Surrogate-model predictions

At the ML-predicted hybrid DFT (HSE06) level, the Zn-Ga pair (ZnSi–GaSi) in 4H-SiC (remark: shallow levels aren't counted) shows a transition level above valence band (-1/-2) of 0.88 eV.
At the surrogate hybrid DFT (HSE06) level, F on As's site next to interstitial vanadium (V, which isn't a vacancy) in zinc-blende GaAs in F-43m (remark: shallow levels aren't counted) shows a transition level above valence band (+1/0) of 0.76 eV.
According to estimated DFT (r2SCAN), diffusion of the Si_Te-V_Te complex in ZnTe (-2 charge state) has a migration barrier of 2.16 eV.
According to ML-DFT (r2SCAN), Auᵢ migration in zincblende BN (-1 charge state) has a migration barrier of 2.67 eV.